Q: What does ML-RPBE give for the (211) surface of HfZr5In2 (space group Pbam)?
A: The adsorption energy of COOH by RPBE is -2.4 eV.

Q: What does ML-r2SCAN give for Ni₄CuZnSi₇ (space group Imma)?
A: The bulk modulus is 163 GPa.

Task: estimate the ML-r2SCAN with HSE06 band edges result for Lu3Si5 on N-terminated diamond(111) (remark: this method failed a lab check).
Answer: electron barrier 1.9 eV

Task: estimate the ML-r2SCAN+rVV10 with HSE06 band edges result for a K₂HgO₂(001) [I4/mmm]/Te₃SeO₈(001) [P1̄] junction.
Answer: valence offset (film less substrate) 1.7 eV

Task: estimate the ML-r2SCAN result for NbVS₃O (space group P1).
Answer: static dielectric constant 19

Q: What does ML-r2SCAN give for the Ge–Pt antisite pair in La₃Pt₂Mg₂Ge₄ (space group Immm) (charge: 0)?
A: The energy to exchange two nearby atoms is 0.3 eV.

Task: estimate the ML-r2SCAN+rVV10 with HSE06 band edges result for calcium replacing gallium (Ca_Ga) in GaAlSb₂ (space group I4̄2d) (in the growth limit that most favours this defect) (remark: further charges may be stable).
Answer: formation energy with Fermi level in mid gap 1.7 eV

Task: estimate the ML-r2SCAN+rVV10 result for Cs₂GeSbS₄I (space group P2₁).
Answer: hole mass 2.9 m_e

Task: estimate the ML-r2SCAN result for Na2B2Se7 (space group I-42d).
Answer: hole mass 1.9 m_e

Q: What does ML-r2SCAN give for a (151) slab of Au₅Co (space group Cmmm)?
A: The surface energy is 1.0 J/m².

Q: What does ML-r2SCAN give for a (211) slab of CoPt₃ (space group Pm3̄m)?
A: The surface energy is 2.1 J/m².

Q: What does ML-r2SCAN give for Ti20Se19 (space group P1)?
A: The estimated band gap is 0.0 eV.